ML estimates for possibly hypothetical materials (not calculations).

When Pd2 Sc1 Zn1 (#123) is calculated with ML-r²SCAN, the plasma frequency is 5.68 eV.
When Ta1 Y2 (#129) is calculated with ML-r2SCAN, from the Fermi surface, the mean plasma frequency is 2.77 eV.
When Ag4 Ca3 Sn4 (#71) is calculated with ML-r²SCAN, the plasma frequency is 3.96 eV.
When At5 Pu2 (#15) is calculated with ML-r2SCAN+U, the plasma frequency is 0.47 eV.
We ran ML-r²SCAN on VPd6In (P3) and found that its plasma frequency is 2.69 eV.
We ran ML-r²SCAN on Cu10 Fe2 Hf13 Mg3 Pd4 (#71) and found that its plasma frequency is 2.51 eV.
When As3 Mo7 Pd5 Pm7 Ta7 (#115) is calculated with ML-r²SCAN, the plasma frequency is 2.57 eV.
We ran ML-r²SCAN on BaSrPdAu (Amm2) and found that its plasma frequency is 3.66 eV.
When MoAgSi (Pnma) is calculated with ML-r²SCAN, the plasma frequency is 3.00 eV.
We ran ML-r²SCAN on Ca2 Mo8 Ru1 Sn3 Zn1 (#194) and found that its plasma frequency is 3.07 eV.
We ran ML-r²SCAN on Al1 Cu5 Ga8 Hf3 Y1 (#160) and found that its plasma frequency is 3.48 eV.
We ran ML-r2SCAN+rVV10 on In1 Ir4 Se8 (#71) and found that its plasma frequency is 1.53 eV.
When Cr9 Fe4 Ga2 Sc1 W6 (#38) is calculated with ML-r²SCAN, the plasma frequency is 1.82 eV.
We ran ML-r²SCAN on Ba2 Pt4 Si3 Sn1 (#115) and found that its plasma frequency is 4.44 eV.
When Al2 Ti5 Zn1 (#139) is calculated with ML-r²SCAN, the plasma frequency is 2.86 eV.
When Ca1 La1 Sn2 (#63) is calculated with an ML model of the bands' velocities (r2SCAN, with PBEsol's spin-orbit correction), the plasma energy in r2SCAN is 2.36 eV.